* C$_{12}$H$_{12}$Cl$_{4}$N$_{2}$O$_{4}$ (C2/c, No. 15): ML-HSE estimated bandgap 4.03 eV
* Cr$_{2}$AlC/SiGe(100) contact: ML-r²SCAN interfacial energy σ 1.23 J/m2